crystal; space group; method; remark; result
amorphous As22Hf25Te53; -; ML-r2SCAN+rVV10; a learned potential made the glass; Young's modulus (Y) 31 GPa
K4NaPu3O12; C2/m; ML-r2SCAN+U; -; mh* 6 m_e